Approximate values from a learned model (not calculations):

| Compound | Space group | Method | Result |
|---|---|---|---|
| Be in contact with InP(001) | - | ML-DFT-r2SCAN | γ_int 1.44 J m-2 |
| CsGa(NH2)4 | Cc | ML-DFT-r2SCAN | hole effective mass 7.7 m_0 |